Estimated by a model fitted to DFT

compound  theory  remark  ideal work of separation [J m⁻²]
HfPdSn(100) (F-43m)/RbCaF3(100) (Pm-3m)  ML-predicted r²SCAN+rVV10  -  0.94
Pnma IrGe(001) on P-3m1 Ta2C(01-11)  ML-predicted r²SCAN+rVV10  -  3.63
KLaS2(10-14) (R-3m)/Pr2O2Te(103) (I4/mmm)  ML-predicted r²SCAN+rVV10  -  0.87
FePt(001) (P4/mmm)/Na2S(110) (Fm-3m)  ML-predicted r²SCAN+rVV10  this method failed a lab check: work of separation  1.45
Ni2Si(100) (Pnma)/Ti2AlN(0001) (P63/mmc)  ML-predicted r²SCAN+rVV10  -  4.91
In(101) (I4/mmm)/TiSi2(010) (Fddd)  ML-predicted r²SCAN+rVV10  -  1.51
P6322 Ni3N(0001) on Fm-3m Ir(110)  ML-predicted r²SCAN+rVV10  -  5.02
DyCl3(001) (Cmcm)/CaSnO3(010) (Pnma)  ML-predicted r²SCAN+rVV10  -  0.37